Estimated by a model fitted to DFT

compound & method & remark & work of separation W_sep [J m⁻²] \\
\hline
P4/mmm NbIr(110) on Fm-3m BaO(100) & ML-predicted r2SCAN+rVV10 & this method failed a lab check: work of separation & 2.45 \\